- a-Ba–Se–S (38 at.% Ba, 27 at.% Se and 35 at.% S): ML-r²SCAN+rVV10 (remark: a learned potential made the glass) density 4.70 g/cc
- a-SiYAlBOx (Si:Y:Al:B = 57:15:14:14): ML-r²SCAN+rVV10 (remark: a learned potential made the glass) density 2.78 g/cc